Formula, Symmetry, System, Method, Result
orthorhombic CuSi2P3(110) surface, "Cmc2_1, no. 36", from the bulk band edges, ML-DFT-r2SCAN, electron affinity 4.3 eV
Cs2KBi2Cl9, P321, -, ML-r2SCAN+rVV10 shifted to the HSE06 gap, refractive index at 589 nm (along c) 2.0
monoclinic Y6GaP2Se3, "C2/m, no. 12", -, ML-DFT-r2SCAN, interband ε2 (1.25 eV) 12
hexagonal Nb4AsSiC2, "P-6m2, no. 187", -, ML-DFT-r2SCAN, plasmonic quality −ε1/ε2 at 633 nm 0.0